Estimates for ideal, clean interfaces

1. barium stannate (110) [Pm3̄m]/titanium trisulfide (001) [P2₁/m] stack: surrogate r2SCAN+rVV10 interface separation energy 0.42 J m-2
2. FeAl₃Si₂ (110) [Pbcn]/TaNi₃ (010) [Pmmn] stack: surrogate r2SCAN+rVV10 interface separation energy 4.67 J m-2
3. Sr₂Nb₅O₉ (001) [P4/mmm]/gold (111) [Fm3̄m] stack: surrogate r2SCAN+rVV10 interface separation energy 1.62 J m-2
4. Sc₃InN (110) [Pm3̄m]/copper aluminum disulfide (110) [I4̄2d] stack: surrogate r2SCAN+rVV10 (remark: this method failed a lab check: work of separation) interface separation energy 1.87 J m-2
5. C2/c CaGa4O7(20-1) on Pnma GeS(100): surrogate r2SCAN+rVV10 interface separation energy 1.1 J m-2
6. I-42d SiO2(100) on Fm-3m Rb2PtCl6(100): surrogate r2SCAN+rVV10 interface separation energy 0.33 J m-2
7. holmium monosulfide (100) [Fm3̄m]/bismuth (0001) [R3̄m] stack: surrogate r2SCAN+rVV10 interface separation energy 0.81 J m-2
8. palladium (110) [Fm3̄m]/BaNbO₃ (100) [Pm3̄m] stack: surrogate r2SCAN+rVV10 interface separation energy 2.63 J m-2
9. Ru(0001) on SiO2(111) (α-cristobalite structure): surrogate r2SCAN+rVV10 (remark: this method failed a lab check: a work of adhesion's change between two substrates) work of interfacial separation per unit area 1.03 J m-2
10. CuAl (101̄) [C2/m]/nickel antimonide (101̄0) [P6₃/mmc] stack: surrogate r2SCAN+rVV10 interface separation energy 2.34 J m-2
11. P63/mmc Ti2AlC(0001) on P4/nmm PaAs2(001): surrogate r2SCAN+rVV10 interface separation energy 3.11 J m-2
12. Y₃Ge₄ (001) [Cmcm]/MnGa (001) [P4/mmm] stack: surrogate r2SCAN+rVV10 interface separation energy 2.59 J m-2